These calculated values have been blurred a little, so none is exact

ferroelectric orthorhombic HfO2, nearest-neighbor Ti_Hf–N_O pair / approximate HSE06 / association energy ((N_O-Ti_Hf)^1- from N_O^1- + Ti_Hf^0, > 0 is attractive) 0 eV
Si, nearest-neighbor Ni_i–Sn_Si pair / approximate HSE06 / association energy ((Sn_Si-Ni_i)^1+ from Sn_Si^0 + Ni_i^0 + h⁺, > 0 is attractive) -0.3 eV
α-Al2O3 (R-3c), Hf on Al's site next to a vacancy of Al / approximate HSE06 (remark: v_Al can rearrange into a lower defect) / association energy ((Hf_Al-V_Al)^0 from Hf_Al^1+ + V_Al^1-, > 0 is attractive) 1.74 eV
3C-SiC, nearest-neighbor V_Si–O_C pair / approximate HSE06 (remark: v_Si can rearrange into a lower defect) / association energy (neutral pair from neutral constituents, > 0 is attractive) 4.81 eV
wurtzite GaN (P63mc), Ca on Ga's site next to Mn on Ga's site / approximate HSE06 / association energy ((Ca_Ga-Mn_Ga)^2- from Ca_Ga^1- + Mn_Ga^1-, > 0 is attractive) -0.2 eV
monoclinic ZrO2 (P21/c), Hf on Zr's site next to Si on Zr's site / approximate HSE06 / association energy (Fermi level at the host's own trapped hole's level, > 0 is attractive) -0.45 eV